Neural-network predictions for materials that may not exist

ML-r2SCAN+rVV10 gives Sc3Te3W8Se6S4 (Aea2) a plasma frequency of 0.94 eV.

ML-DFT-r2SCAN gives a PbPd3(112) slab (No. 139) an E_ads(H) from r2SCAN of -0.65 eV.

ML-r2SCAN+rVV10 predicts that Pbcn W2C(101) on P42/mnm MgF2(101) (remark: this method failed a lab check) has a W_sep of 1.03 J m-2.

ML-DFT-r2SCAN gives a neutral missing Si atom (v_Si) in walstromite (BaCa2O9Si3) (Si-rich conditions) an E_form of 11.90 eV.